## InSe monolayer supported on Hf(10-10)
ML-r2SCAN+rVV10 with HSE06 band edges results
remark: this method failed a lab check
n-SBH: 0.99 eV

## monolayer InSe on Ni(100)
ML-r2SCAN+rVV10 with HSE06 band edges results
remark: this method failed a lab check
n-SBH: 0.58 eV

## PdSe2 monolayer supported on TaS2
ML-r2SCAN+rVV10 with HSE06 band edges results
remark: this method failed a lab check
n-SBH: 1.82 eV

## monolayer ZrNCl on ZrTe2
ML-r2SCAN+rVV10 with HSE06 band edges results
remark: this method failed a lab check
n-SBH: 0.40 eV

## InSe monolayer supported on ZrTe2
ML-r2SCAN+rVV10 with HSE06 band edges results
remark: this method failed a lab check
n-SBH: 0.95 eV

## SnSe monolayer supported on Fe(110)
ML-r2SCAN+rVV10 with HSE06 band edges results
remark: this method failed a lab check
n-SBH: 0.76 eV

## PtSe2 monolayer supported on NiSi2(110)
ML-r2SCAN+rVV10 with HSE06 band edges results
remark: this method failed a lab check
n-SBH: 0.82 eV

## HfS2 monolayer supported on ZrSiS
ML-r2SCAN+rVV10 with HSE06 band edges results
remark: this method failed a lab check
n-SBH: 0.27 eV

## Sb2Te3 monolayer supported on Sb(0001)
ML-r2SCAN+rVV10 with HSE06 band edges results
remark: this method failed a lab check
n-SBH: -0.22 eV

## HfSe2 monolayer supported on 1T-TaSe2
ML-r2SCAN+rVV10 with HSE06 band edges results
remark: this method failed a lab check
n-SBH: 0.32 eV

## h-BN monolayer supported on In(001)
ML-r2SCAN+rVV10 with HSE06 band edges results
remark: this method failed a lab check
n-SBH: 2.61 eV

## ZrNCl monolayer supported on NbSe2
ML-r2SCAN+rVV10 with HSE06 band edges results
remark: this method failed a lab check
n-SBH: 1.13 eV

## HfS2 monolayer supported on NbC(100)
ML-r2SCAN+rVV10 with HSE06 band edges results
remark: this method failed a lab check
n-SBH: 0.25 eV

## InSe monolayer supported on Rh(111)
ML-r2SCAN+rVV10 with HSE06 band edges results
remark: this method failed a lab check
n-SBH: 0.52 eV

## SnSe2 monolayer supported on TiC(100)
ML-r2SCAN+rVV10 with HSE06 band edges results
remark: this method failed a lab check
n-SBH: 0.08 eV

## HfS2 monolayer supported on TiTe2
ML-r2SCAN+rVV10 with HSE06 band edges results
remark: this method failed a lab check
n-SBH: 0.29 eV